Values estimated by a neural network for real and hypothetical materials (not first-principles results):

formula, space group, case, functional, remark, result
KCuZrSe₃, "P1, triclinic", -, ML-r²SCAN, -, electronic permittivity by r2SCAN 7.96
InAlP₂(001) contacted by VZn₃, -, -, ML-r²SCAN, -, interface energy 0.61 J/m²
Im3̄m Nb(110) contact to Fm3̄m CeO₂(111), -, -, ML-r2SCAN+rVV10 with HSE06 band edges, this method failed a lab check, electron barrier 0.75 eV
NiSi₂(111)/single-layer HfSe₂ junction, -, -, ML-r2SCAN+rVV10 with HSE06 band edges, this method failed a lab check, electron barrier 0.28 eV
La₃HgN, "Pm3̄m, cubic", (111) face, ML-RPBE, -, adsorption energy of C by RPBE 2.16 eV
monolayer HfSe2 on Ir(100), -, -, ML-r2SCAN+rVV10, -, unrelaxed work of separation 1.54 J/m²
Zn₃CdS₄, "I4̄2m, tetragonal", (101) face, ML-r2SCAN+rVV10, -, surface energy 0.75 J/m²
Cs₂Li₂LaBiS₆, "R3m, rhombohedral", -, ML-r²SCAN, -, hole mass 2.06 m_e
Ta(110)/single-layer Bi₂Te₃ junction, -, -, ML-r2SCAN+rVV10 with HSE06 band edges, this method failed a lab check, electron barrier -0.55 eV
amorphous Ge13Se20S55Te12, -, -, ML-r2SCAN with HSE06's shift, a learned potential made the glass; this method failed a lab check, estimated Tauc gap 1.58 eV
AgMnReO₆, "P1̄, triclinic", -, ML-HSE, -, estimated band gap 1.99 eV
Ti₂AuN, "P6₃/mmc, hexagonal", -, ML-r²SCAN, -, estimated band gap 0.00 eV